Neural-network predictions for materials that may not exist.

Rb2TiHF7 in P21/m, (001) surface by ML-r2SCAN+U+rVV10 → IP 8.75 eV
(10-11)-oriented Rb6OBr4 surface in No. 167 by ML-r2SCAN+rVV10 → IP 3.02 eV
(011)-oriented C18H12CoN2S2 surface in No. 14 by ML-r2SCAN+rVV10 → IP 4.70 eV
(11-21)-oriented germanium(IV) oxide surface in No. 164 by ML-r2SCAN+rVV10 → IP 8.18 eV